Surrogate-model predictions

Crystal & Functional & Remark & Work of separation [J m⁻²] \\
\hline
molybdenum diboride (01-12) (R-3m)/tungsten carbide (10-10) (P-6m2) & ML-estimated r²SCAN+rVV10 & - & 4 \\
Cu$_{3}$Al(100) (Pmmn)/calcium metaantimonate (10-11) (P-31m) & ML-estimated r²SCAN+rVV10 & this method failed a lab check: work of separation & 1.8 \\
TbHg(100) (Pm-3m)/lanthanum dihydride (110) (Fm-3m) & ML-estimated r²SCAN+rVV10 & - & 1.8 \\
Cmce CoGe2(201) on I4/mcm CoSn2(110) & ML-estimated r²SCAN+rVV10 & - & 1.6 \\
Pnma NiGe(001) on R3c Ag3AsS3(11-20) & ML-estimated r²SCAN+rVV10 & this method failed a lab check: work of separation & 1.2 \\
titanium monoboride (001) (Pnma)/indium phosphide (110) (F-43m) & ML-estimated r²SCAN+rVV10 & this method failed a lab check: work of separation & 2.3 \\
Nb$_{3}$Pt(110) (Pm-3n)/hafnium ditelluride (0001) (P-3m1) & ML-estimated r²SCAN+rVV10 & - & 1.7 \\
diiron boride (101) (I4/mcm)/TaNi$_{3}$(001) (Pmmn) & ML-estimated r²SCAN+rVV10 & - & 4.3 \\
CaAg(001) (Cmcm)/silver subfluoride (10-10) (P-3m1) & ML-estimated r²SCAN+rVV10 & - & 3.1 \\
antimony triiodide (0001) (R-3)/La$_{3}$TaO$_{7}$(110) (Cmcm) & ML-estimated r²SCAN+rVV10 & - & 0.4 \\
trinickel diselenide (10-11) (R32)/BaZrN$_{2}$(001) (P4/nmm) & ML-estimated r²SCAN+rVV10 & this method failed a lab check: work of separation & 1.3 \\
Ru$_{5}$Si$_{3}$(010) (Pbam)/Cu$_{6}$Sn$_{5}$(110) (C2/c) & ML-estimated r²SCAN+rVV10 & - & 3.1 \\
silicon carbide (110) (zinc blende type)–cerium(001) interface & ML-estimated r²SCAN+rVV10 & this method failed its lab check & 3.2 \\
ditantalum nitride (11-2-1) (P-31m)/hafnium(0001) (P6$_{3}$/mmc) & ML-estimated r²SCAN+rVV10 & - & 4.9 \\
thallium bromide (110) (Pm-3m)/yttrium scandate (100) (Pnma) & ML-estimated r²SCAN+rVV10 & - & 0.9 \\
P-3m1 HfSe2(0001) on Cmc21 Rb2S3(110) & ML-estimated r²SCAN+rVV10 & - & 0.3 \\